amorphous Hf63Te37 oxide was studied in ML-r²SCAN with HSE06's shift (remark: a learned potential made the glass; this method failed a lab check), where its RI at 633 nm equals 2.088. Within ML-r2SCAN meta-GGA, monoclinic NpPaAu6 (Cm) is found to have a real relative permittivity (n² − k²) at 633 nm of -3.8. cubic Mg2Pd6Li (Fm-3m) was studied in ML-r2SCAN meta-GGA, where its net spin moment equals 0.000 μ_B/atom. Within ML-r2SCAN meta-GGA, trigonal FeCoSn (P312) is found to have a stiffness coefficient c11 of 200 GPa. Within ML-r²SCAN+rVV10, monoclinic Ge(NH3)2Br (C2/c) is found to have a F_vib including zero-point energy at 200 K of 192.1 meV per atom. tetragonal BaMg2AuGe (I4mm) was studied in ML-r2SCAN meta-GGA, where its stiffness coefficient c66 equals 25.6 GPa. tetragonal Ca4CuSr3 (P4/mmm) was studied in ML-r2SCAN meta-GGA, where its stiffness coefficient c12 equals 10 GPa. Within ML-r2SCAN meta-GGA, tetragonal ordered FeAl0.5Ga0.5Be (P4/mmm) is found to have a ferromagnetic stabilization energy relative to the lowest competing magnetic order of -52 meV per magnetic atom. hexagonal ZrCr6Si4 (P-6m2) was studied in ML-r2SCAN meta-GGA, where its spin polarisation at the Fermi level equals 2 %. monoclinic Y3Ge2Sb4 (C2/m) was studied in ML-r2SCAN meta-GGA, where its Debye characteristic temperature equals 260 K. Within ML-HSE06 hybrid DFT, rhombohedral (CF4)(NOF3) (R3m) is found to have an estimated electronic band gap Eg with SOC included of 8.10 eV. Within ML-r2SCAN meta-GGA, Ba2MgNiSb (P4/mmm) is found to have a position of the lowest plasmon resonance of 9.4 eV. Within ML-r2SCAN meta-GGA, orthorhombic CaSc7Sn3RuRh2 (Ibam) is found to have a cohesive energy with SOC of 4.74 eV atom⁻¹. Within ML-r²SCAN+rVV10 and r²SCAN, MgHgSb4 (F222) is found to have a h⁺ polaron eff. mass of 0.308 m0. cubic PuZr6P2SeN (Fm-3m) was studied in ML-r2SCAN meta-GGA, where its ferromagnetic stabilization energy relative to the lowest competing magnetic order equals -11 meV per magnetic atom. Within ML-r²SCAN+rVV10, a neutral Bi vacancy (V(Bi)) in triclinic CdBiO (P1) is found to have a change in net magnetic moment per vacancy of -0.003 μB.